These calculated values have been blurred a little, so none is exact.

If you need the impurity energy at the interface relative to the Si interior for P in place of Ge or Si at the interface of Si0.5Ge0.5 on Si(001) (0.84×10¹⁴ per cm²) (remark: the alloy is an ordered stand-in), approximate r2SCAN gives -0.05 eV.
Estimated ΔE_seg (Si0.5Ge0.5 bulk → interface) for Be_Ge or Be_Si at the Si0.5Ge0.5/Si(111) interface (impurity sheet density 1.95×10¹⁴ cm⁻²) (remark: the alloy is an ordered stand-in) (approximate HSE06): about 0.06 eV.
The approximate r2SCAN number for the ΔE_seg (Si0.5Ge0.5 bulk → interface) of F_i at the Si0.5Ge0.5/Ge(001) heterointerface (impurity sheet density 1.55×10¹⁴ cm⁻²) (remark: the alloy is an ordered stand-in) is about -0.10 eV.
Going by approximate r2SCAN, the ΔE_seg (Al0.5Ga0.5As bulk → interface) for Mn substituting for Al or Ga at the Al0.5Ga0.5As/GaAs(001) interface (impurity sheet density 1.56×10¹⁴ cm⁻²) should be about -0.06 eV.
Turning to Ge in place of Al or Ga at the interface of Al0.25Ga0.75N on GaN(0001) (2.85×10¹⁴ per cm²), the approximate r2SCAN ΔE_seg (Al0.25Ga0.75N bulk → interface) amounts to -0.1 eV.
Our approximate r2SCAN estimate of the ΔE_seg (InP bulk → interface) for Si in place of Al or In at the interface of In0.5Al0.5As on InP(001) (0.72×10¹⁴ per cm²) is about 0.05 eV.
For the ΔE_seg (Si0.75Ge0.25 bulk → interface) for Li_i at the Si0.75Ge0.25/Si(110) heterointerface (impurity sheet density 1.19×10¹⁴ cm⁻²) (remark: the alloy is an ordered stand-in), the approximate r2SCAN value is 0.0 eV.
[approximate r2SCAN] The impurity energy at the interface relative to the Ge interior for interstitial oxygen at the interface of germanium grown on (001)-oriented silicon (impurity sheet density 1.69×10¹⁴ cm⁻²) (remark: a nearly equal site gives another shift) is about -1.7 eV.
The approximate HSE06 prediction for the ΔE_seg (In0.5Al0.5As bulk → interface) of B substituting for Al or In at the In0.5Al0.5As/InP(001) interface (impurity sheet density 1.43×10¹⁴ cm⁻²) is -0.16 eV.
When N in place of As at the interface of In0.25Ga0.75As on GaAs(001) (1.56×10¹⁴ per cm²) is treated with approximate HSE06, the ΔE_seg (In0.25Ga0.75As bulk → interface) is about 0.0 eV.
Note on nitrogen occupying Ge or Si lattice sites at the interface of germanium on (110)-oriented silicon (impurity sheet density 1.59×10¹⁴ cm⁻²) (remark: another sort of site lies lower): impurity energy at the interface relative to the Si interior with approximate r2SCAN is -0.19 eV.
This section concerns B in place of Al or Ga at the interface of Al0.25Ga0.75As on GaAs(001) (0.78×10¹⁴ per cm²), whose ΔE_seg (GaAs bulk → interface) in approximate r2SCAN is -0.02 eV.
In the case of Sb replacing N at the interface between Al0.25Ga0.75N and the GaN(0001) substrate (impurity sheet density 0.71×10¹⁴ cm⁻²), the ΔE_seg (GaN bulk → interface) from approximate r2SCAN is 0.03 eV.
For Ge substituting for Al or Ga at the AlAs/GaAs(001) interface (impurity sheet density 1.56×10¹⁴ cm⁻²), the ΔE_seg (GaAs bulk → interface) expected from approximate r2SCAN is 0.00 eV.
Applied to Cl as an interstitial at the interface of Si0.75Ge0.25 on Si(001) (1.69×10¹⁴ per cm²) (remark: the alloy is an ordered stand-in), approximate HSE06 gives the ΔE_seg (Si0.75Ge0.25 bulk → interface) as about 0.1 eV.
For Al in place of Ge or Si at the interface of Si0.75Ge0.25 on Si(001) (1.69×10¹⁴ per cm²) (remark: the alloy is an ordered stand-in), the approximate HSE06 ΔE_seg (Si0.75Ge0.25 bulk → interface) is about 0.13 eV.
Question: For Cu as an interstitial at the interface of In0.25Ga0.75As on GaAs(001) (1.56×10¹⁴ per cm²), what is the ΔE_seg (In0.25Ga0.75As bulk → interface) in approximate r2SCAN? Answer: about 0.14 eV.
